Surrogate-model predictions

* C2/m MgV2O6 (001)/R-3c RhF3 (01-12): ML-r²SCAN+rVV10 work of interfacial separation 1.54 J m⁻²
* P-31m PbSb2O6 (10-11)/I-42d CuGaTe2 (110): ML-r²SCAN+rVV10 work of interfacial separation 0.42 J m⁻²
* I4/mmm WSi2 (001)/I4/mmm TaNi2 (001): ML-r²SCAN+rVV10 work of interfacial separation 4.95 J m⁻²
* P6_3/mmc NiSb (10-10)/P6/mmm LaGa2 (10-11): ML-r²SCAN+rVV10 work of interfacial separation 1.7 J m⁻²